Crystal	Space group	System	Functional	Remark	Result
rhombohedral LaIn₂CuSb₂As₂	R-3m, rhombohedral	-	ML-r²SCAN	-	Drude plasma frequency 2.41 eV
cubic Fr₂SnCl₆	Fm-3m, cubic	T = 300 K	ML-r²SCAN+rVV10	-	phonon thermal conductivity of the isotopically pure crystal 0.73 W/(m K)
cubic V (vanadium)	Im-3m, cubic	Ta in dilute solid solution	ML-r²SCAN	-	solution energy E_sol (elemental solute reference) 0.11 eV
In₀.₇₅Al₀.₂₅As₀.₅P₀.₅/In₀.₅Al₀.₅As₀.₅₆₂₅Sb₀.₄₃₇₅ heterostructure grown on InAs(110)	-	-	ML-HSE06 + spin-orbit coupling	this method failed a lab check	conduction band discontinuity ΔEc (positive if higher in In₀.₅Al₀.₅As₀.₅₆₂₅Sb₀.₄₃₇₅) 0.48 eV
In₀.₇₅Ga₀.₂₅As₀.₅₆₂₅P₀.₄₃₇₅/GaAs₁₋ₓSbₓ (x = 0.6875) heterostructure grown on InP(001)	-	-	ML-HSE06 + spin-orbit coupling	this method failed a lab check	valence band discontinuity ΔEv (positive if higher in In₀.₇₅Ga₀.₂₅As₀.₅₆₂₅P₀.₄₃₇₅) -0.72 eV
hexagonal Os (osmium)	P6₃/mmc, hexagonal	Mn in dilute solid solution	ML-r²SCAN	-	solution energy E_sol (elemental solute reference) 0.38 eV
non-crystalline Ga₀.₇₇Mg₀.₂₃O₁.₃₈	-	-	ML-r²SCAN	a learned potential made the glass	static relative permittivity 10.9
amorphous SiO2/HfO2 with an oxide layer of 50% Cs and 50% Ra	-	-	ML-r²SCAN	a learned potential made the glass; this method failed a lab check; the HfO2 is largely crystalline	ΔVth -1.801 V